Output of a DFT surrogate for possibly hypothetical materials

Calculations on bilayer MoMnZrO6 with ML-r²SCAN+rVV10 (remark: this method failed a lab check) yield a work of separation of 0.443 J/m².

Calculations on bilayer CaHI with ML-r²SCAN+rVV10 (remark: this method failed a lab check) yield a work of separation of 0.229 J/m².